formula & symmetry & functional & result \\
\hline
ScPdAl & Pnma & ML-r²SCAN & mean linear CTE at room temperature 10.9 ppm/K \\
MgIn$_6$B$_4$Ir$_8$ & P$\bar{4}$ & ML-r2SCAN, quasi-harmonic to first order & average linear CTE at room temperature (r2SCAN) 8.3 ppm/K \\
TiCeN & P4/nmm & ML-r2SCAN, quasi-harmonic to first order & average linear CTE at room temperature (r2SCAN) 7.6 ppm/K \\
Nb5Al3B & P63/mcm & ML-r2SCAN, quasi-harmonic to first order & average linear CTE at room temperature (r2SCAN) 6.5 ppm/K \\
Y2MgSe4 & Fd-3m & ML-r2SCAN, quasi-harmonic to first order & average linear CTE at room temperature (r2SCAN) 7.6 ppm/K \\
Ti$_4$In$_3$Mo$_9$C$_3$N & P$\bar{3}$m1 & ML-r²SCAN & mean linear CTE at room temperature 7.0 ppm/K \\
MgMo$_6$O$_{12}$ & R$\bar{3}$ & ML-r2SCAN+U & mean linear CTE at room temperature 5.3 ppm/K \\
Ca$_9$Ga$_6$Fe$_4$N$_{14}$ & P$\bar{4}$2$_1$m & ML-r2SCAN, quasi-harmonic to first order & average linear CTE at room temperature (r2SCAN) 9.1 ppm/K \\